Machine-learning estimates for possibly hypothetical materials:

compound, theory, remark, electron barrier [eV]
Cs2PbCl6(111) contacted by TbTe(100), ML-r²SCAN+rVV10 with HSE06 band edges, this method failed a lab check; 4f levels left out, -0.30
Ag2SO4(001) contacted by RuO2(100), ML-r²SCAN+rVV10 with HSE06 band edges, this method failed a lab check, 1.65
PbF2(111) contacted by CoGe(110), ML-r²SCAN+rVV10 with HSE06 band edges, this method failed a lab check, 2.19
monoclinic HfO2(10-1) contacted by Pm(0001), ML-r²SCAN+rVV10 with HSE06 band edges, this method failed a lab check; 4f levels left out, 1.06
I4/mmm TiAl3(001) on P63/mmc BN(0001), ML-r²SCAN+rVV10 with HSE06 band edges, this method failed a lab check, 2.32
Ca2ZnN2(001) contacted by MoC(10-10), ML-r²SCAN+rVV10 with HSE06 band edges, this method failed a lab check, 1.25
La2O2S(0001) contacted by Ir4Si5(001), ML-r²SCAN+rVV10 with HSE06 band edges, this method failed a lab check, 0.92
CdZnTe2(112) [zincblende (110)] contacted by Nb3Pt(110), ML-r²SCAN+rVV10 with HSE06 band edges, this method failed a lab check, 0.54
LaGaO3(110) contacted by Ta2C(0001), ML-r²SCAN+rVV10 with HSE06 band edges, this method failed a lab check, 2.01
Pm-3m FeNi3(110) on Ia-3 Y2O3(110), ML-r²SCAN+rVV10 with HSE06 band edges, this method failed a lab check, 1.77
SrHfO3(001) contacted by PtGe(001), ML-r²SCAN+rVV10 with HSE06 band edges, this method failed a lab check, 2.05
NaBr(100) contacted by Sb2Te(0001), ML-r²SCAN+rVV10 with HSE06 band edges, this method failed a lab check, 2.84
Gd2Ti2O7(110) contacted by MnIr(112), ML-r²SCAN+rVV10 with HSE06 band edges, this method failed a lab check; 4f levels left out, 0.85
SrZn2As2(0001) contacted by YPt2(110), ML-r²SCAN+rVV10 with HSE06 band edges, this method failed a lab check, 0.67
hexagonal MoTe2(0001) contacted by Ag(100), ML-r²SCAN+rVV10 with HSE06 band edges, this method failed a lab check, 0.30
P63/mmc Ti3Al(10-10) on P42/mnm TiO2(101), ML-r²SCAN+rVV10 with HSE06 band edges, this method failed a lab check, 0.52